# A fitted model's guesses for possibly hypothetical materials (not calculations)

InSiS3 [C2/m], interstitial Pd, in the growth that favours it most by ML-r²SCAN+rVV10 with HSE06 band edges (remark: further charges may be stable) → midgap formation energy 1.2 eV
trigonal CaY₃Pt₈ [P3m1] by ML-DFT-r2SCAN → plasma frequency ωp 3.1 eV
tetragonal HfCd₂Hg₂As₄ [P4₂/nmc] by ML-r²SCAN+rVV10 → E_f -0.2 eV atom⁻¹
(110) orthorhombic Sr₁₄La₇Ta₇SbO₄₄ surface [I2₁2₁2₁] by ML-DFT-r2SCAN → valence band maximum below the vacuum level 2.8 eV
trigonal AgScSe₂(101̄2)/hexagonal Zr₅Al₃C(0001) by ML-r²SCAN+rVV10 (remark: this method failed a lab check) → ideal work of separation (W_sep) 2.2 J m⁻²
orthorhombic Ba₃Ag₂Zn [Pnma] by ML-DFT-r2SCAN → modulus of rigidity 8 GPa
(101̄1) trigonal HfNbYN surface [P3̄m1] by ML-r²SCAN+rVV10 → work function φ 3.3 eV
a-Ge₀.₈₇Al₀.₁₃Ox by ML-r²SCAN+rVV10 (remark: a learned potential made the glass) → energy of formation ΔEf -1.9 eV atom⁻¹
orthorhombic Hf₄Mn₆In₂Co₅Te₃ [Pmm2] by ML-r²SCAN+rVV10 → E_f -0.3 eV atom⁻¹
Ni₀.₅₄Ti₀.₂₅Nb₀.₁₅Zr₀.₀₆ metallic glass by ML-DFT-r2SCAN (remark: a learned potential made the glass; the modulus is about 15% above a fully relaxed glass's) → modulus of elasticity 114 GPa
cubic CdSe [F4̄3m], In-for-Cd substitution by ML-DFT-HSE06 (remark: further charges may be stable) → charge-state transition level (+1/0) referenced to the VBM 1.5 eV
monoclinic Cs₃KRb₄Br₄Cl₄ [C2/c] by ML-r²SCAN+rVV10 → average electron effective mass 0.4 mₑ